- C2/m CoGe(001) on P4/mmm TiAl(001): ML-r2SCAN+rVV10 ΔΦ (film relative to the substrate) -0.36 eV
- Zr(0001)/CuAl2(101) junction: ML-r2SCAN+rVV10 ΔΦ (film relative to the substrate) -0.23 eV
- WSi2(001)/Zr(10-10) junction, fit 3: ML-r2SCAN+rVV10 ΔΦ (film relative to the substrate) 0.84 eV
- ThN(100)/MnAs(10-10) junction: ML-r2SCAN+rVV10 ΔΦ (film relative to the substrate) -2.53 eV
- P-6m2 WN(10-10) on P4/mmm BaNb7O9(001): ML-r2SCAN+rVV10 ΔΦ (film relative to the substrate) 2.20 eV
- Cu(100)/NiSb(10-11) junction: ML-r2SCAN+rVV10 ΔΦ (film relative to the substrate) 0.08 eV
- SrMg(110)/HfMo2(100) junction, fit 2: ML-r2SCAN+rVV10 ΔΦ (film relative to the substrate) -0.89 eV
- Al(111)/YZn(111) junction, fit 3: ML-r2SCAN+rVV10 ΔΦ (film relative to the substrate) 0.59 eV
- P63/m Nb3Te4(10-10) on Fm-3m TaN(100): ML-r2SCAN+rVV10 ΔΦ (film relative to the substrate) 0.64 eV
- MoP(10-11)/HoAs(100) junction: ML-r2SCAN+rVV10 ΔΦ (film relative to the substrate) 0.31 eV
- NdZn(111)/Nb(100) junction: ML-r2SCAN+rVV10 ΔΦ (film relative to the substrate) 0.01 eV
- Ni3Sn4(001)/LuS(100) junction: ML-r2SCAN+rVV10 ΔΦ (film relative to the substrate) 1.97 eV
- P63/mmc Ta3AlC2(0001) on Fm-3m PtIn2(111): ML-r2SCAN+rVV10 ΔΦ (film relative to the substrate) 0.74 eV
- P63/mmc Be(10-11) on P6/mmm TaB2(10-11): ML-r2SCAN+rVV10 ΔΦ (film relative to the substrate) 0.62 eV
- Fm-3m ZrN(100) on P4/mmm Sr2Nb5O9(001): ML-r2SCAN+rVV10 ΔΦ (film relative to the substrate) -0.81 eV
- LuMg(110)/Au(100) junction: ML-r2SCAN+rVV10 ΔΦ (film relative to the substrate) -1.25 eV
- CoSi(110)/MoC(10-10) junction: ML-r2SCAN+rVV10 ΔΦ (film relative to the substrate) -0.28 eV
- Tl(10-11)/Ag(110) junction: ML-r2SCAN+rVV10 ΔΦ (film relative to the substrate) -0.54 eV
- Nb5Te4(100)/Mo(111) junction: ML-r2SCAN+rVV10 ΔΦ (film relative to the substrate) 0.17 eV
- NbTe4(110)/Tb(10-10) junction, fit 4: ML-r2SCAN+rVV10 ΔΦ (film relative to the substrate) 0.68 eV
- NiSb(10-10)/Co2FeAl(111) junction, fit 2: ML-r2SCAN+rVV10 ΔΦ (film relative to the substrate) 0.70 eV
- LaTe(100)/HfN(100) junction, fit 2: ML-r2SCAN+rVV10 ΔΦ (film relative to the substrate) 0.64 eV
- V(100)/Ti(10-10) junction: ML-r2SCAN+rVV10 ΔΦ (film relative to the substrate) -0.07 eV
- R-3m PdCoO2(01-15) on P63/mmc Ti3Al(10-10): ML-r2SCAN+rVV10 ΔΦ (film relative to the substrate) 1.20 eV